Estimated by a model fitted to DFT

Diffusion of C-site Fe via C vacancies in 4H-carborundum (1- charge state) was studied in surrogate HSE06, where its migration barrier equals 4.36 eV.
Within ML-predicted HSE06, Ga on Al's site next to Ni on Al's site in theta-Al2O3 in C2/m (remark: shallow levels aren't counted) is found to have a (-1/-2) double acceptor level above the valence band of 6.02 eV.
A pair made of a Be interstitial and Y replacing Ga (Be_i–Y_Ga) in GaN (gallium mononitride) was studied in surrogate HSE06, where its binding energy for Y_Ga^0 + Be_i^+2 → (Y_Ga-Be_i)^+2 (positive means attraction) equals 0.37 eV.
N on O's site next to S on O's site in bixbyite In2O3 in Ia-3 was studied in surrogate HSE06 (remark: shallow levels aren't counted), where its (+1/-1) transition level above the valence band equals 2.43 eV.
Within surrogate HSE06, a pair made of Fe replacing Ti and C replacing Sr (FeTi–CSr) in tetragonal strontium titanium trioxide in I4/mcm, #140 (remark: shallow levels aren't counted) is found to have a (-1/-2) double acceptor level above the valence band of 2.91 eV.
Diffusion of interstitial N in fluorite-type calcium difluoride (3+ charge state) was studied in ML-predicted r²SCAN, where its migration barrier equals 0.99 eV.
Diffusion of interstitial I in MgO (magnesium monoxide) (1+ charge state) was studied in ML-estimated r²SCAN, where its migration barrier equals 1.67 eV.
A pair made of N replacing Si and Cr replacing Si (NSi–CrSi) in zinc-blende Si0.5Ge0.5 (chemically ordered alloy) was studied in surrogate HSE06 (remark: shallow levels aren't counted), where its (-1/-2) double acceptor level above the valence band equals 1.08 eV.
A pair made of a Cr interstitial and Li replacing Al (Cr_i–Li_Al) in AlN (aluminium nitride) was studied in estimated HSE06, where its binding energy for Li_Al^0 + Cr_i^+2 → (Li_Al-Cr_i)^+2 (positive means attraction) equals 2.92 eV.
Within ML-predicted HSE06, a pair made of a H interstitial and Ca replacing Hf (H_i–Ca_Hf) in ferroelectric orthorhombic hafnium(IV) oxide is found to have a binding energy for neutral pair from neutral constituents (positive means attraction) of 4.68 eV.
Cl migration by the interstitial mechanism in Y2O3 in Ia-3 (bixbyite, charge +3) was studied in ML-HSE06, where its migration barrier equals 2.13 eV.
Within ML-estimated HSE06, a pair made of Mn replacing W and Br replacing Se (MnW–BrSe) in 2H-tungsten(IV) selenide (remark: shallow levels aren't counted) is found to have a (+2/+1) double donor level below the conduction band of 1.45 eV.